Machine-learning estimates, not calculations

When the cubic TaIr₃ (111)/orthorhombic platinum tetrafluoride (010) interface is calculated with estimated r2SCAN+rVV10 (remark: this method failed a lab check: work of separation), the work of separation per unit area is 3.34 J/m2.
We ran estimated r2SCAN+rVV10 on the bcc tungsten (110)/orthorhombic yttrium orthoaluminate (100) interface (remark: this method failed a lab check: work of separation) and found that its work of separation per unit area is 1.95 J/m2.
When the α-Pt₂Si (100)/wurtz-stannite AgCd₂GaS₄ (100) interface is calculated with estimated r2SCAN+rVV10 (remark: this method failed a lab check: work of separation), the work of separation per unit area is 1.26 J/m2.
We ran estimated r2SCAN+rVV10 on the tetragonal CuAu (101)/orthorhombic barium iodide (001) interface (remark: this method failed a lab check: work of separation) and found that its work of separation per unit area is 0.68 J/m2.
We ran estimated r2SCAN+rVV10 on La(111) on VSi2(0001) (C40 structure) (remark: this method has passed no lab check, and failed one on pairs that react) and found that its interface separation energy is 2.77 J/m2.
We ran estimated r2SCAN+rVV10 on the fcc silver (110)/rhombohedral Pt₃Te₄ (0001) interface and found that its work of separation per unit area is 1.13 J/m2.
When the rhombohedral RbTmO₂ (0001)/cubic zinc aluminate (111) interface is calculated with estimated r2SCAN+rVV10, the work of separation per unit area is 1.51 J/m2.
When the cubic cobalt aluminide (111)/tetragonal Th₂N₂Te (101) interface is calculated with estimated r2SCAN+rVV10 (remark: this method failed a lab check: work of separation), the work of separation per unit area is 2.08 J/m2.
We ran estimated r2SCAN+rVV10 on the rhombohedral titanium(III) oxide (01-12)/trigonal aluminum phosphate (10-10) interface (remark: this method failed a lab check: work of separation) and found that its work of separation per unit area is 1.28 J/m2.
When I41/amd YSi2(103) on P4/mmm MnPd(110) is calculated with estimated r2SCAN+rVV10, the work of separation per unit area is 2.92 J/m2.
We ran estimated r2SCAN+rVV10 on the cubic barium fluoride (110)/tetragonal zinc tin arsenide (110) interface and found that its work of separation per unit area is 0.62 J/m2.
When the rhombohedral copper gallium oxide (01-12)/tetragonal copper indium diselenide (110) interface is calculated with estimated r2SCAN+rVV10, the work of separation per unit area is 0.48 J/m2.
We ran estimated r2SCAN+rVV10 on the rhombohedral antimony (01-15)/hexagonal NdGa₂ (0001) interface and found that its work of separation per unit area is 1.98 J/m2.
When the orthorhombic Pt₂Ge₃ (201)/fcc lead (100) interface is calculated with estimated r2SCAN+rVV10, the work of separation per unit area is 1.35 J/m2.
We ran estimated r2SCAN+rVV10 on P63/mmc Ti2GaC(0001) on Pnma Sr2Si(100) (remark: this method failed a lab check: work of separation) and found that its work of separation per unit area is 1.97 J/m2.
We ran estimated r2SCAN+rVV10 on the hexagonal niobium diboride (10-11)/fcc palladium (111) interface and found that its work of separation per unit area is 3.84 J/m2.
We ran estimated r2SCAN+rVV10 on Fd-3m YPt2(111) on P63/mmc Ti(0001) and found that its work of separation per unit area is 4.83 J/m2.
When P-3m1 HfS2(0001) on P4/nmm CaHCl(001) is calculated with estimated r2SCAN+rVV10, the work of separation per unit area is 0.23 J/m2.
We ran estimated r2SCAN+rVV10 on P63/mmc Pt2Si3(10-10) on Pnnm Bi2O2S(110) (remark: this method failed a lab check: work of separation) and found that its work of separation per unit area is 1.28 J/m2.
When the cubic rubidium selenide (111)/tetragonal tristrontium silicate (110) interface is calculated with estimated r2SCAN+rVV10, the work of separation per unit area is 0.77 J/m2.
When the cubic MgAg (110)/cubic NiMnSb (110) interface is calculated with estimated r2SCAN+rVV10, the work of separation per unit area is 1.95 J/m2.
When the orthorhombic lead zirconate (001)/δ-UO₃ (100) interface is calculated with estimated r2SCAN+rVV10, the work of separation per unit area is 1.31 J/m2.
We ran estimated r2SCAN+rVV10 on the interface between copper (001) and Co2Si-type dinickel silicide (100) (remark: this method has passed no lab check, and failed one on pairs that react) and found that its interface separation energy is 3.24 J/m2.
When the rhombohedral boron (11-20)/scheelite-type CaZnF₄ (001) interface is calculated with estimated r2SCAN+rVV10, the work of separation per unit area is 1.45 J/m2.
We ran estimated r2SCAN+rVV10 on I4/mcm W5Si3(110) on Pnma P2O5(100) (remark: this method failed a lab check: work of separation) and found that its work of separation per unit area is 0.71 J/m2.
When the C15 MgCu₂ (110)/rock-salt lanthanum bismuthide (100) interface is calculated with estimated r2SCAN+rVV10, the work of separation per unit area is 1.59 J/m2.
We ran estimated r2SCAN+rVV10 on the tetragonal tungsten disilicide (110)/cubic TaIr₃ (100) interface and found that its work of separation per unit area is 5.47 J/m2.
When the orthorhombic indium(I) bromide (110)/rhombohedral calcium cyanamide (01-12) interface is calculated with estimated r2SCAN+rVV10, the work of separation per unit area is 0.37 J/m2.
When I4/mmm TiH2(101) on R-3c RhF3(01-12) is calculated with estimated r2SCAN+rVV10 (remark: this method failed a lab check: work of separation), the work of separation per unit area is 2.36 J/m2.
When the tetragonal zirconium dihydride (101)/zinc-blende zinc telluride (110) interface is calculated with estimated r2SCAN+rVV10 (remark: this method failed a lab check: work of separation), the work of separation per unit area is 0.92 J/m2.
When the hexagonal holmium (10-10)/hexagonal chromium antimonide (10-10) interface is calculated with estimated r2SCAN+rVV10, the work of separation per unit area is 2.58 J/m2.
When the cubic YPt₃ (100)/chalcopyrite magnesium germanium phosphide (001) interface is calculated with estimated r2SCAN+rVV10 (remark: this method failed a lab check: work of separation), the work of separation per unit area is 3.68 J/m2.